Surrogate-model predictions

compound, functional, remark, result
MoN(11-20) (P63mc)/Pd4S(100) (P-421c) stack, ML-predicted r2SCAN+rVV10, -, work of separation per unit area 3.6 J m⁻²
interface between Ce(001) and Mg-terminated KMgF3(001) (cubic perovskite structure), ML-predicted r2SCAN+rVV10, this method failed a lab check: a work of adhesion's change between two substrates, interface separation energy 0.73 J m⁻²
ZnFe2O4(100) (Fd-3m)/Ga2O3(100) (C2/m) stack, ML-predicted r2SCAN+rVV10, -, work of separation per unit area 1.35 J m⁻²
Fddd InOF(011) on I41/amd ThSiO4(110), ML-predicted r2SCAN+rVV10, -, work of separation per unit area 1.46 J m⁻²
Pb3O4(100) (Pbam)/ZrO2(110) (Fm-3m) stack, ML-predicted r2SCAN+rVV10, -, work of separation per unit area 1.11 J m⁻²
interface between Cd(0001) and ZrO2(−111) (baddeleyite structure), ML-predicted r2SCAN+rVV10, this method failed a lab check: a work of adhesion's change between two substrates, interface separation energy 0.55 J m⁻²
Fm-3m TiC(100) on I4/mmm Sr2TiO4(001), ML-predicted r2SCAN+rVV10, this method failed a lab check: work of separation, work of separation per unit area 0.77 J m⁻²
Mo2N(101) (I41/amd)/Pb(100) (Fm-3m) stack, ML-predicted r2SCAN+rVV10, -, work of separation per unit area 2.48 J m⁻²
LuS(100) (Fm-3m)/Sc2Si2O7(110) (C2/m) stack, ML-predicted r2SCAN+rVV10, this method failed a lab check: work of separation, work of separation per unit area 1.19 J m⁻²
Nb(110) (Im-3m)/Co2MnGe(110) (Fm-3m) stack, ML-predicted r2SCAN+rVV10, -, work of separation per unit area 4.52 J m⁻²
C2/m NbSb2(001) on I4/mmm Bi2O2Se(112), ML-predicted r2SCAN+rVV10, this method failed a lab check: work of separation, work of separation per unit area 1.73 J m⁻²
P63/mmc Ti(0001) on C2/m NbSb2(20-1), ML-predicted r2SCAN+rVV10, -, work of separation per unit area 3.11 J m⁻²